Estimates for ideal, clean interfaces

[ML-estimated r2SCAN+rVV10] Mn5Si3-type Y₅Si₃(0001) deposited on rhombohedral Bi₃Se₄(0001): interface separation energy = 2.95 J/m^2
[ML-estimated r2SCAN+rVV10] body-centered tetragonal In(001) deposited on trigonal SiO₂(01-11) (remark: this method failed a lab check: work of separation): interface separation energy = 0.96 J/m^2
[ML-estimated r2SCAN+rVV10] cubic Ir(111) deposited on tetragonal Pt₃Ge(112): interface separation energy = 3.81 J/m^2
[ML-estimated r2SCAN+rVV10] hexagonal Pd₂Si(11-21) deposited on tetragonal KAgO(101) (remark: this method failed a lab check: work of separation): interface separation energy = 1.45 J/m^2
[ML-estimated r2SCAN+rVV10] Fm-3m TiC(100) on I4/mmm NbGa3(001): interface separation energy = 2.22 J/m^2
[ML-estimated r2SCAN+rVV10] tetragonal PdHg(111) deposited on orthorhombic CrSBr(001) (remark: this method failed a lab check: work of separation): interface separation energy = 0.44 J/m^2
[ML-estimated r2SCAN+rVV10] cubic ScPt₃(100) deposited on Heusler Co₂FeSi(111): interface separation energy = 4.39 J/m^2
[ML-estimated r2SCAN+rVV10] P42/mnm IrO2(100) on P-6m2 TaN(10-10): interface separation energy = 1.78 J/m^2
[ML-estimated r2SCAN+rVV10] cubic TbHg(100) deposited on bcc Na(110): interface separation energy = 0.93 J/m^2
[ML-estimated r2SCAN+rVV10] Sc(0001)/HfO₂(−111) (baddeleyite structure) stack (remark: this method failed a lab check: a work of adhesion's change between two substrates): work of interfacial separation per unit area = 2.24 J/m^2
[ML-estimated r2SCAN+rVV10] Fm-3m Ir(100) on I41/a CaWO4(001) (remark: this method failed a lab check: work of separation): interface separation energy = 1.07 J/m^2
[ML-estimated r2SCAN+rVV10] tetragonal NbPd₃(001) deposited on tetragonal TaO₂(110): interface separation energy = 2.57 J/m^2
[ML-estimated r2SCAN+rVV10] hexagonal NbSe₂(0001) deposited on TiSi₂(010) (Cmcm): interface separation energy = 1.89 J/m^2
[ML-estimated r2SCAN+rVV10] Bi(0001)/YTaO₄(−111) (M′-fergusonite structure) stack (remark: this method failed a lab check: a work of adhesion's change between two substrates): work of interfacial separation per unit area = 0.33 J/m^2
[ML-estimated r2SCAN+rVV10] tetragonal Hf₃Ge(100) deposited on orthorhombic IrGe(001): interface separation energy = 4.41 J/m^2
[ML-estimated r2SCAN+rVV10] hexagonal MoSe₂(0001) deposited on rhombohedral MgPSe₃(0001): interface separation energy = 0.27 J/m^2
[ML-estimated r2SCAN+rVV10] orthorhombic ScGe(001) deposited on orthorhombic CsCuO(110) (remark: this method failed a lab check: work of separation): interface separation energy = 0.48 J/m^2
[ML-estimated r2SCAN+rVV10] AuCu3-type TmIn₃(100) deposited on orthorhombic RuB₂(001): interface separation energy = 3.22 J/m^2
[ML-estimated r2SCAN+rVV10] Ca(111)/La₂SiO₅(−101) (X1 oxyorthosilicate structure) stack (remark: this method failed a lab check: a work of adhesion's change between two substrates): work of interfacial separation per unit area = 1.01 J/m^2
[ML-estimated r2SCAN+rVV10] tetragonal Nb₅Te₄(100) deposited on CrB-type TaB(001): interface separation energy = 1.5 J/m^2
[ML-estimated r2SCAN+rVV10] tetragonal HfSiS(001) deposited on rhombohedral BaGeF₆(11-20) (remark: this method failed a lab check: work of separation): interface separation energy = 0.4 J/m^2
[ML-estimated r2SCAN+rVV10] cubic ScSb(100) deposited on tetragonal YB₄(100): interface separation energy = 1.46 J/m^2
[ML-estimated r2SCAN+rVV10] SiC(100) (F-43m) deposited on orthorhombic CaBr₂(100): interface separation energy = 1.52 J/m^2
[ML-estimated r2SCAN+rVV10] cubic ZnGa₂O₄(100) deposited on cubic GaSb(100): interface separation energy = 1.5 J/m^2
[ML-estimated r2SCAN+rVV10] I-4 ZnGa2Se4(100) on Pnma CaTiO3(010): interface separation energy = 0.36 J/m^2
[ML-estimated r2SCAN+rVV10] Fddd TiGe2(010) on Fm-3m ThN(100): interface separation energy = 1.74 J/m^2
[ML-estimated r2SCAN+rVV10] tetragonal VNi₃(001) deposited on trigonal Sm₂O₂Se(01-11) (remark: this method failed a lab check: work of separation): interface separation energy = 2.2 J/m^2
[ML-estimated r2SCAN+rVV10] P63mc GaN(0001)A on P21/m V2O5(001): interface separation energy = 0.72 J/m^2
[ML-estimated r2SCAN+rVV10] tetragonal Hf₂Ge(101) deposited on rhombohedral MgCN₂(01-12) (remark: this method failed a lab check: work of separation): interface separation energy = 1.07 J/m^2
[ML-estimated r2SCAN+rVV10] Pm-3m LaPd3(100) on I4/mmm NbPd3(001): interface separation energy = 4.55 J/m^2
[ML-estimated r2SCAN+rVV10] cubic RhSi(110) deposited on rhombohedral CuRhO₂(10-14) (remark: this method failed a lab check: work of separation): interface separation energy = 2.63 J/m^2
[ML-estimated r2SCAN+rVV10] Fm-3m Au(110) on R-3 Ba2BiSbO6(10-11) (remark: this method failed a lab check: work of separation): interface separation energy = 0.76 J/m^2